formula, space group, theory, vacuum work function [eV]
Lu₄CuGe₄(201̄) surface, "C2/m, monoclinic", ML-r²SCAN, 3.33
Ca₃La₇Zr₄Ni₄(010) surface, "Immm, orthorhombic", ML-r²SCAN, 2.71